## C2H7TbO8S(01-1) surface (P-1, no. 2), from the bulk band edges
ML-r2SCAN+rVV10 results
remark: 4f levels left out
ionization energy: 7.45 eV

## Gd3YO6(110) surface (Cmc2_1, no. 36), from the bulk band edges
ML-HSE06 results
ionization energy: 5.78 eV